Np2PaCs2S6 (C2/m) by ML-r2SCAN+rVV10 => electron band mass 1.1 m_e
high-temperature Ru2Ge3 by ML-DFT-r2SCAN => electron band mass 1.7 m_e
MgNaBO3 (C2/c) by ML-r2SCAN+rVV10 => electron band mass 0.5 m_e
Zn3Si2Hg10Se15 (Pna2_1) by ML-DFT-r2SCAN => electron band mass 0.09 m_e
BaTi3Sn3O13 (P-1) by ML-DFT-r2SCAN => electron band mass 3 m_e
La2NiBO6 (P21/c) by ML-r2SCAN+U => electron band mass 1.4 m_e
Fe4CrLiBr14 (C2/c) by ML-r2SCAN+U+rVV10 => electron band mass 21 m_e
Hg4Zr3HfN8 (P6_3/mmc) by ML-r2SCAN+rVV10 => electron band mass 0.5 m_e
ordered Sn0.25Si0.75Te (R3m) by ML-HSE06 + SOC => electron band mass 0.19 m_e
Cs2RbAlCl6 (Fm-3m) by ML-r2SCAN+rVV10 => electron band mass 0.4 m_e
Gd3Na3Rb2Fr4H18 (P1) by ML-DFT-r2SCAN => electron band mass 1.1 m_e
Ac2NBr3 (Ibam) by ML-r2SCAN+rVV10 => electron band mass 0.6 m_e
SnBeAs2 (I-42d) by ML-r2SCAN, without spin-orbit coupling, over all directions => electron band mass 0.3 m_e
C9H16Si9NiSb2 (P-1) by ML-r2SCAN+rVV10 => electron band mass 1.9 m_e
K2RuBr2Cl4 (P-6) by ML-r2SCAN+rVV10 => electron band mass 9 m_e
calcium cyanate (Cc) by ML-r2SCAN+rVV10 => electron band mass 3 m_e
Bi2Co3Ga2Sc3F30 (C2) by ML-r2SCAN+U => electron band mass 48 m_e
Al7Si16AsO48 (P1) by ML-r2SCAN+rVV10 => electron band mass 9 m_e
Rb2PuO4 (I4/mmm) by ML-DFT-r2SCAN => electron band mass 3 m_e
RhPS (Pca2_1) by ML-DFT-r2SCAN => electron band mass 0.8 m_e
Sb2As2O7 (P2_1) by ML-r2SCAN+rVV10 => electron band mass 1.5 m_e
C8H6FN3O2S4 (P-1) by ML-r2SCAN+rVV10 => electron band mass 5 m_e
C4H12I4Hg2Te (P2_1/c) by ML-r2SCAN+rVV10 => electron band mass 0.8 m_e
PaCaRb2S4 (P2/m) by ML-r2SCAN+rVV10 => electron band mass 2.8 m_e